According to ML-r²SCAN + spin-orbit coupling, SiSb4Se8 [P-1] has a valence spin splitting coefficient α of 0.0000 eV Å.
According to ML-r2SCAN, Ga3V4 [I4/mmm] has a Debye temperature of 451 K.